Surrogate-model predictions

Task: estimate the ML-HSE06 result for Si occupying one Hf site adjacent to C occupying one Hf site in ferroelectric orthorhombic HfO2.
Answer: binding energy (positive if they attract) (C_Hf(-2) + Si_Hf(-2) → C_Hf–Si_Hf(-4)) 1.25 eV

Task: estimate the estimated HSE06 result for In on C's site next to Si on C's site in 4H-SiC (remark: shallow levels aren't counted).
Answer: +2/+1 level relative to the VBM 0.46 eV